Q: What does ML-HSE06+SOC give for a Hg0.3125Zn0.4375Cd0.25S0.625Te0.375/HgxZn1−xTe (x = 0.25) heterostructure, pseudomorphic on GaSb(110) (remark: this method failed a lab check)?
A: The E_v(Hg0.3125Zn0.4375Cd0.25S0.625Te0.375) - E_v(Hg0.25Zn0.75Te) is -0.46 eV.